| crystal | symmetry | system | functional | formation energy [eV] |
|---|---|---|---|---|
| CsC6O3NH4 | P21/c, no. 14 | neutral H vacancy (V_H), H-rich | ML-DFT (r2SCAN) | 2.03 |
| Sc3TaO7 | C2221 | neutral O vacancy, O-rich | ML-DFT (r2SCAN) | 6.06 |